Estimated by a model fitted to DFT

crystal  symmetry  system  method  migration barrier [eV]
tantalum  Im-3m  diffusion of the Fe_Ta-V_Ta complex, bcc  surrogate r2SCAN  1.3